| compound | space group | system | method | heat-capacity-weighted anharmonic phonon linewidth as a percentage of frequency |
|---|---|---|---|---|
| WMo7Se16 | Cm | temp. 300 K | ML-r²SCAN | 0.26 |
| Cs8SnP4 | Fd-3m | temp. 300 K | ML-r²SCAN | 4.49 |
| CaZn2(PO4)2 | P-1 | at 300 K | ML-r²SCAN | 3.31 |
| LiO | P21/c | temp. 300 K | ML-r²SCAN | 4.85 |
| C12H17NO7 | C2 | temp. 300 K | ML-r²SCAN | 5.49 |
| MnSb3AsO9 | P1 | temp. 300 K | ML-r²SCAN | 1.53 |
| SrIn2SeS3 | P1 | temp. 300 K | ML-r2SCAN+rVV10 | 3.03 |
| LiRhO2 | P4/nmm | at 300 K | ML-r2SCAN+U | 3.20 |